# Neural-network predictions for materials that may not exist (not calculations)

| compound | symmetry | functional | estimated band gap with spin-orbit coupling [eV] |
|---|---|---|---|
| AuCo4La2Sb3 | No. 115 | ML-DFT-r2SCAN | 0.00 |